| formula | symmetry | theory | remark | result |
|---|---|---|---|---|
| ScNiSi on AlGaN2(000-1) | - | ML-r2SCAN with HSE06 band edges | this method failed a lab check | hole barrier 2.58 eV |
| Sr3AuSn3Si2 | P-62m | ML-r2SCAN | - | resistivity times mean free path along best axis 18.4 ×10⁻¹⁶ Ω m² |
| Ra2OsO5 | Pnma | ML-r2SCAN | - | largest spin moment within a sphere 0.74 μB |
| Sc2AlGe2 | P4/mbm | ML-r2SCAN | - | wavelength (dip in reflectance) 503 nm |